# Estimates from a network trained on simulations for possibly hypothetical materials (not calculations)

Al6 Ba2 Ir4 P1 Pt4 Tc2 (No. 12); ML-r2SCAN; rms electron group velocity at E_F: 3.86 ×10⁵ m/s